A fitted model's guesses for materials that may not exist (not calculations).

1. orthorhombic Au5Pd5La2 [Pmmm]: ML-DFT-r2SCAN imaginary part of the interband dielectric function at 0.75 eV 30.9
2. monoclinic ReMnCa2O6 [P21/c]: ML-r²SCAN+U vib. free energy (1000 K) -238 meV/atom
3. tetragonal NaRa4AgO10C2 [I-42m]: ML-r²SCAN shifted to the HSE06 gap static refractive index n(0) 1.89
4. GaSiAgS3 [P2/m], at 300 K: ML-r²SCAN+rVV10 percentage of the inverse lifetime of heat-carrying phonons due to four-phonon collisions 24.3